Surrogate-model predictions

[ML-r2SCAN+rVV10] TaN (100) (Fm-3m)/Ba5Sb4 (201) (Cmce) stack (remark: this method failed a lab check: work of separation): work of separation per unit area = 0.99 J/m²
[ML-r2SCAN+rVV10] NbIr (101) (P4/mmm)/RbBr (110) (Fm-3m) stack (remark: this method failed a lab check: work of separation): work of separation per unit area = 0.55 J/m²
[ML-r2SCAN+rVV10] I4/mmm MoSi2(110) on F-43m GaN(110) (remark: this method failed a lab check: work of separation): work of separation per unit area = 2.17 J/m²
[ML-r2SCAN+rVV10] P4/mmm SrNb4O6(001) on P-3m1 Ba3MgNb2O9(01-11) (remark: this method failed a lab check: work of separation): work of separation per unit area = 2.96 J/m²
[ML-r2SCAN+rVV10] P63/mcm Zr5Ge3(10-10) on Fm-3m Ca(110): work of separation per unit area = 1.76 J/m²
[ML-r2SCAN+rVV10] Ti (0001) (P63/mmc)/BiCuS2 (001) (Pnma) stack (remark: this method failed a lab check: work of separation): work of separation per unit area = 3.59 J/m²
[ML-r2SCAN+rVV10] BaAg5 (0001) (P6/mmm)/PtSe2 (0001) (P-3m1) stack: work of separation per unit area = 0.97 J/m²
[ML-r2SCAN+rVV10] P-6m2 ZrTe(11-20) on C2/c YNbO4(010) (remark: this method failed a lab check: work of separation): work of separation per unit area = 0.75 J/m²
[ML-r2SCAN+rVV10] R-3m Bi(01-12) on P63/mcm Hf5Ge3(10-10): work of separation per unit area = 2.34 J/m²
[ML-r2SCAN+rVV10] Bi (0001) (R-3m)/CaIn2P2 (0001) (P63/mmc) stack (remark: this method failed a lab check: work of separation): work of separation per unit area = 1 J/m²
[ML-r2SCAN+rVV10] Fdd2 Y3Ge5(001) on Pm-3m BaZrO3(100) (remark: this method failed a lab check: work of separation): work of separation per unit area = 1.17 J/m²
[ML-r2SCAN+rVV10] WSi2 (110) (I4/mmm)/AgScSe2 (10-10) (P-3m1) stack (remark: this method failed a lab check: work of separation): work of separation per unit area = 1.57 J/m²
[ML-r2SCAN+rVV10] ZrPtGe (001) (Pnma)/Be (0001) (P63/mmc) stack: work of separation per unit area = 3.21 J/m²
[ML-r2SCAN+rVV10] I4/mmm VNi3(001) on Pa-3 ZnSe2(110) (remark: this method failed a lab check: work of separation): work of separation per unit area = 2.99 J/m²
[ML-r2SCAN+rVV10] P-6m2 NbN(10-10) on Pm-3m TmIn3(110): work of separation per unit area = 1.94 J/m²
[ML-r2SCAN+rVV10] Pt3Ge (101) (I4/mcm)/Ti2GaN (0001) (P63/mmc) stack: work of separation per unit area = 5.24 J/m²